Learned estimates of DFT results for real and hypothetical materials.

Formula, Method, Remark, Electron barrier [eV]
Al0.9Mg0.1O1.45/GaN interface, ML-r2SCAN with hybrid band edges, a learned potential made the glass; this method failed a lab check, 2.5